{"formula": "cubic TiW(100) [bcc (100)] on top of hexagonal MoS2(0001)", "xc": "ML-r2SCAN+rVV10", "remark": "this method failed a lab check", "ideal work of separation [J/m2]": 1.98}
{"formula": "ZrSn2", "sg": "Cmcm", "case": "Sn migration by the interstitial mechanism, path: the easiest", "xc": "ML-r2SCAN on a learned potential's paths", "activation barrier for hopping [eV]": 0.42}
{"formula": "amorphous SiO2/HfO2 with an oxide layer of 75% Ta and 25% Be", "xc": "ML-DFT-r2SCAN", "remark": "a learned potential made the glass; this method failed a lab check; the HfO2 is largely crystalline", "threshold voltage shift [V]": -0.067}
{"formula": "Ga in Ag at 450 K", "xc": "ML-DFT-r2SCAN", "Gibbs energy of GB segregation [eV]": -0.19}
{"formula": "copper", "case": "isolated Hf impurity", "xc": "ML-DFT-r2SCAN", "dissolution energy from the elemental solute [eV]": 0.60}
{"formula": "ordered Ba0.5Ca0.5MnSO5", "sg": "P21/c, #14", "xc": "ML-DFT-HSE06", "optical dielectric constant": 2.79}
{"formula": "potassium tetrathiophosphate", "sg": "Pnma, #62", "xc": "ML-r2SCAN+rVV10", "remark": "without LO-TO splitting", "maximum zone-center phonon frequency (no LO-TO splitting) [1/cm]": 573}
{"formula": "YAgSnTe3", "sg": "Cmcm", "xc": "ML-r2SCAN+rVV10", "shear modulus μ [GPa]": 19.0}
{"formula": "amorphous Si-Ti-Y-O (cation ratio Si:Ti:Y = 89:6:5)", "xc": "an ML model of a learned potential", "mass density [g/cm3]": 2.31}
{"formula": "Cu2HgSn2N4", "sg": "P-62m, #189", "xc": "ML-r2SCAN+rVV10", "formation enthalpy [eV/atom]": 0.26}
{"formula": "amorphous Si-Ta-O (cation ratio Si:Ta = 76:24)", "xc": "an ML model of a learned potential", "mass density [g/cm3]": 3.36}
{"formula": "amorphous silicon tantalum oxide (Si0.65Ta0.35O2.175)", "xc": "ML-r2SCAN+rVV10", "remark": "a learned potential made the glass", "formation energy E_f [eV/atom]": -2.97}
{"formula": "NiCeAs", "sg": "Pnma, #62", "xc": "ML-DFT-r2SCAN", "estimated electronic band gap [eV]": 0.00}
{"formula": "FeTiSbO6", "sg": "P42nm, #102", "case": "(110) slab", "xc": "ML-r2SCAN+U", "surface energy γ [J/m2]": 1.04}
{"formula": "La4NiSe7", "sg": "Cm, #8", "case": "(010) slab, from the bulk band edges", "xc": "ML-r2SCAN+rVV10", "ionization energy [eV]": 4.84}
{"formula": "ScMoN3", "sg": "C2/c, #15", "xc": "ML-DFT-r2SCAN", "static εr": 21.2}
{"formula": "Ag2Pd(NO2)4", "sg": "P21/c, #14", "xc": "ML-r2SCAN and HSE06", "optical dielectric constant": 3.40}
{"formula": "tetragonal HgCdTe2(100) [zincblende (110)]/orthorhombic Y3TaO7(110) heterojunction", "xc": "ML-r2SCAN+rVV10 with HSE06 band edges", "valence band offset ΔEv (positive if lower in Y3TaO7) [eV]": 2.55}
{"formula": "ordered Cs2.5K2.5SnAs3", "sg": "P21212, #18", "xc": "ML-r2SCAN and r2SCAN+rVV10", "static εr": 11.6}
{"formula": "TlTeMoO7", "sg": "I-42m", "case": "at 300 K", "xc": "ML-DFT-r2SCAN", "isotopically pure κph [W/m-K]": 1.20}
{"formula": "LiPtSn", "sg": "Pmma, #51", "case": "(101) slab", "xc": "ML-RPBE", "hydrogen adsorption energy calculated with the RPBE functional [eV]": -0.25}
{"formula": "Bi3CrO6", "sg": "R-3, #148", "xc": "ML-r2SCAN+U", "electron effective mass m* [m₀]": 0.81}
{"formula": "CuBeAlSi2S7", "sg": "P31, #144", "case": "single Be ↔ Si site swap, charge: 0", "xc": "ML-DFT-r2SCAN", "energy cost of swapping two nearby atoms [eV]": 0.99}
{"formula": "Li3YBi2S6", "sg": "C2/m", "xc": "ML-DFT-r2SCAN", "electron effective mass m* [m₀]": 0.57}